Machine-learning estimates for possibly hypothetical materials (not first-principles results).

ML-r²SCAN+rVV10 with HSE06 band edges run on Pd (111)/TeO2 (101) stack finished: Schottky barrier to the conduction band = 1.9 eV
ML-r²SCAN+rVV10 with HSE06 band edges run on Ce (001)/α-cristobalite-structured SiO2 (101) stack finished: Schottky barrier to the conduction band = 2.4 eV
ML-r²SCAN+rVV10 with HSE06 band edges run on Au(001) on LaPO4(001) (monazite structure) finished: Schottky barrier to the conduction band = 3.9 eV
ML-r²SCAN+rVV10 with HSE06 band edges run on Cu3Au (111)/Sr-terminated SrZrO3 (101) stack finished: Schottky barrier to the conduction band = 2.1 eV